Output of a DFT surrogate for real and hypothetical materials (not first-principles results).

ML-r2SCAN with HSE06's shift gives amorphous B82Zn18 oxide (remark: a learned potential made the glass; this method failed a lab check) an estimated Tauc gap of 6.06 eV.

ML-r2SCAN meta-GGA predicts that CaAl2Cl4F4 (space group P-1) has a hole mass of 5.5 m_e.

ML-r2SCAN+rVV10 gives GaS2 (space group C222) a mean lattice thermal conductivity with one isotope of each element at 300 K by the Boltzmann equation in r2SCAN of 8.3 W/(m K).

ML-r2SCAN meta-GGA gives a La3ScO6(10-11) slab (space group R-3) (from the bulk band edges) an ionization potential of 4.64 eV.

ML-r2SCAN meta-GGA gives amorphous Fe73Nb18B9 (remark: a learned potential made the glass) a density of 7.81 g/cm³.

ML-r2SCAN+rVV10 predicts that KLi2VS4 (space group Ama2) has an estimated band gap of 1.75 eV.

ML-HSE06 on a learned potential's paths predicts that V_O migration in La3PrSn4O14 (space group P-1) (ion charge: -2, path: the easiest) has a migration barrier of 0.71 eV.

ML-DD-r2SCANH with spin-orbit coupling predicts that Al3GeO8 (space group Pmmm) has an estimated band gap of 3.87 eV.